amorphous Al0.6Si0.4O1.7 on monolayer MoS2 by ML-r2SCAN with hybrid band edges (remark: a learned potential made the glass; this method failed a lab check) -> electron barrier 2.48 eV
amorphous Ta0.6Ba0.4O1.9 gate dielectric on In2AsP by ML-r2SCAN with hybrid band edges (remark: a learned potential made the glass; this method failed a lab check) -> electron barrier 2.89 eV
amorphous Nb0.6Si0.4O1.4N0.6 gate dielectric on Si by ML-r2SCAN with hybrid band edges (remark: a learned potential made the glass; this method failed a lab check) -> electron barrier 0.23 eV
amorphous Er0.7Si0.3O1.65 gate dielectric on 4H-SiC by ML-r2SCAN with hybrid band edges (remark: a learned potential made the glass; this method failed a lab check; 4f levels left out) -> electron barrier 1.04 eV
amorphous Al0.8La0.2O1.29N0.14 gate dielectric on GaN by ML-r2SCAN with hybrid band edges (remark: a learned potential made the glass; this method failed a lab check) -> electron barrier 2.23 eV
amorphous Ga2Zn2O5 gate dielectric on single-layer MoS2 by ML-r2SCAN with hybrid band edges (remark: a learned potential made the glass; this method failed a lab check) -> electron barrier 0.51 eV
amorphous Ta0.8Si0.2O2.4 gate dielectric on 4H-SiC by ML-r2SCAN with hybrid band edges (remark: a learned potential made the glass; this method failed a lab check) -> electron barrier 0.51 eV
amorphous Si0.6Ge0.4O2 gate dielectric on InGaAs2 by ML-r2SCAN with hybrid band edges (remark: a learned potential made the glass; this method failed a lab check) -> electron barrier 3.31 eV
amorphous Nd0.9Al0.1O1.5 gate dielectric on single-layer MoS2 by ML-r2SCAN with hybrid band edges (remark: a learned potential made the glass; this method failed a lab check; 4f levels left out) -> electron barrier 3.52 eV
amorphous Sm0.8Ta0.2O1.7 on Si by ML-r2SCAN with hybrid band edges (remark: a learned potential made the glass; this method failed a lab check; 4f levels left out) -> electron barrier 1.62 eV
amorphous Ta0.9Zn0.1O2.4 on 4H-SiC by ML-r2SCAN with hybrid band edges (remark: a learned potential made the glass; this method failed a lab check) -> electron barrier 0.38 eV
amorphous SiO1.45N0.36 gate dielectric on InSb by ML-r2SCAN with hybrid band edges (remark: a learned potential made the glass; this method failed a lab check) -> electron barrier 4.50 eV
amorphous Zr0.6Ta0.4O2.2 on 4H-SiC by ML-r2SCAN with hybrid band edges (remark: a learned potential made the glass; this method failed a lab check) -> electron barrier 0.31 eV
amorphous Y0.6Nb0.4O1.9 gate dielectric on single-layer WS2 by ML-r2SCAN with hybrid band edges (remark: a learned potential made the glass; this method failed a lab check) -> electron barrier 1.62 eV
amorphous Lu0.9Sm0.1O1.5 gate dielectric on 4H-SiC by ML-r2SCAN with hybrid band edges (remark: a learned potential made the glass; this method failed a lab check; 4f levels left out) -> electron barrier -0.09 eV
amorphous Ti0.8Si0.2O1.71N0.19 on Si by ML-r2SCAN with hybrid band edges (remark: a learned potential made the glass; this method failed a lab check) -> electron barrier 0.23 eV